Rough figures, taken from calculations and perturbed at random

| compound | case | theory | remark | result |
|---|---|---|---|---|
| zinc-blende CdTe | interstitial Ni atoms [0] | approximate HSE06 | The lowest form's or the saddle's largest moves, in the smaller cell and then in HSE06, add up to over 0.8 Å, so HSE06's value is less sure | migration barrier (in all three dimensions) 0.05 eV |
| bixbyite Sc2O3 | interstitial In carrying total charge +1 | approximate r2SCAN | - | hopping barrier for long-range diffusion (in all three dimensions) 1.5 eV |